| compound | symmetry | case | method | ionization potential [eV] |
|---|---|---|---|---|
| MgBe7Te8 | F-43m | (100) surface, from the bulk band edges | ML-r²SCAN+rVV10 | 5.33 |